Machine-learning estimates, not calculations

Task: estimate the ML-r2SCAN+rVV10 result for a cubic NdHg(110)/cubic CdSe(110) junction (remark: this method failed a lab check: work of separation).
Answer: work of separation 1.13 J/m²

Q: What does ML-r2SCAN+rVV10 give for a monoclinic Hf2Te(001)/cubic LaMg3(100) junction?
A: The work of separation is 1.31 J/m².

Task: estimate the ML-r2SCAN+rVV10 result for a cubic Ir(111)/cubic RuTe2(111) junction (remark: this method failed a lab check: work of separation).
Answer: work of separation 2.54 J/m²

Q: What does ML-r2SCAN+rVV10 give for a cubic PdSb2(111)/rhombohedral Sr3P2O8(0001) junction (remark: this method failed a lab check: work of separation)?
A: The work of separation is 0.67 J/m².